These calculated values have been blurred a little, so none is exact

| crystal | symmetry | case | method | remark | result |
|---|---|---|---|---|---|
| 4H-carborundum | - | defect pair of fluorine at an interstitial site and fluorine at an interstitial site | approximate DFT-HSE06 | - | pairing energy for neutral defects (energy cost of separating the pair) 3.75 eV |
| wurtzite gallium mononitride | - | defect pair of a native gallium interstitial and a calcium dopant on a gallium site | approximate DFT-HSE06 | - | pairing energy for p-type limit, EF = Ev (energy cost of separating the pair) 2.87 eV |
| baddeleyite-type hafnium(IV) oxide | - | defect pair of copper at an interstitial site and a silicon dopant on a hafnium site | approximate DFT-HSE06 | some electrons of Si_Hf(-2) may be the host's own | pairing energy for Si_Hf^{2-} + Cu_i^{+} → (Si_Hf–Cu_i)^{-} (energy cost of separating the pair) 1.81 eV |
| hafnium zirconate (HfZrO4) | Pc | defect pair of a scandium dopant on a hafnium site and an aluminum dopant on a hafnium site, ordered alloy structure | approximate DFT-HSE06 | the host may rearrange around Al_Hf–Sc_Hf(0) | pairing energy for neutral defects (energy cost of separating the pair) 0.85 eV |
| alpha-quartz silicon(IV) oxide | - | defect pair of a hafnium dopant on a silicon site and an aluminum dopant on a silicon site | approximate DFT-HSE06 | - | pairing energy for EF = Ev + Eg/2 (energy cost of separating the pair) -0.05 eV |
| red copper oxide (Cu2O) | Pn-3m | defect pair of a sodium dopant on a copper site and a chlorine dopant on an oxygen site | approximate DFT-HSE06 | - | pairing energy for p-type limit, EF = Ev (energy cost of separating the pair) 0.36 eV |
| quartz-type germanium(IV) oxide | - | defect pair of a silicon dopant on a germanium site and a fluorine dopant on an oxygen site | approximate DFT-HSE06 | - | pairing energy for F_O^{+} + Si_Ge^{0} → (F_O–Si_Ge)^{+} (energy cost of separating the pair) 0.35 eV |
| 2H-aluminium nitride | - | defect pair of a zirconium dopant on an aluminum site and a titanium dopant on an aluminum site | approximate DFT-HSE06 | - | (0/−) thermodynamic transition level below the conduction band edge 1.12 eV |
| elemental silicon-I | - | defect pair of nitrogen at an interstitial site and substitutional selenium | approximate DFT-HSE06 | - | pairing energy for neutral defects (energy cost of separating the pair) 1.62 eV |
| bixbyite yttrium sesquioxide | - | defect pair of an oxygen monovacancy and a zirconium dopant on an yttrium site | approximate DFT-HSE06 | - | pairing energy for neutral defects (energy cost of separating the pair) 0.36 eV |
| cubic diindium trioxide | - | defect pair of a silicon dopant on an indium site and an aluminum dopant on an indium site | approximate DFT-HSE06 | - | pairing energy for neutral defects (energy cost of separating the pair) 0.52 eV |
| monoclinic ZrO2 | P21/c | Ca on Zr's site next to Mg on Zr's site | approximate DFT-HSE06 | the host may rearrange around Ca_Zr–Mg_Zr(-2) | (2−/4−) thermodynamic transition level above the valence band edge 1.86 eV |